Estimates, from a fitted model

compound | ML-estimated band gap [electron volts]
Zn2BiSeBr5: 2.47
Cd0.11Zn0.89Se: 2.50
BiI0.22Br0.78: 0.23
GdS3Y: 2.17
In6SbAs5: 0.23
Na2TiMo3S12: 1.52
Na2PtCl6: 2.00
Cu0.01Ag0.99HgPS3: 2.27